README: all listed values are machine-learned estimates of what the stated method would give and should not be cited as calculations or measurements. Some random noise has been added.

With the ML-DFT (r2SCAN) functional, the relaxed work of separation (cost per unit area of detaching the film, with the impurity on the more favourable face) for the Cu(111)/BaO-ended BaZrO3(001) interface with Si at 14.2 atoms per nm² (remark: not checked against measurements) works out to about 1.0 J m⁻².
Modelling a defect pair of substitutional zinc and substitutional fluorine in silicon-I with ML-hybrid DFT (HSE06), one finds that the binding energy (isolated defects minus complex) for neutral pair from neutral constituents is 2.1 eV.
Based on ML-hybrid DFT (HSE06), the pairing energy (neutral pair from neutral constituents, positive if bound) for interstitial Mo next to interstitial Nb in 2H-WS2 (P63/mmc) is estimated at 1.2 eV.
For the vacancy-Re pair (V_{Zr}–Re_{Zr}) in baddeleyite (zirconium oxide), the binding energy (positive if they attract) (between neutral defects) at the ML-hybrid DFT (HSE06) level of theory is about 3.2 eV.
ML-hybrid DFT (HSE06) | diamond-cubic Ge (Fd-3m) containing the Zn_i defect attached to a vacant site bordered by four As in substitutional positions (remark: all defects neutral) | interstitial trapping energy | about 3.16 eV
The table lists the ML-hybrid DFT (HSE06) association energy for neutral pair from neutral constituents (energy cost of separating the pair) for W_{i}-Hf_{i} in 4H-SiC as about 3.0 eV.
Here the best-site segregation energy for Ta at an interstitial site placed at the VGe2-on-SiGe(100) interface (remark: an idealized interface) is given by ML-DFT (r2SCAN) as -2.9 eV.
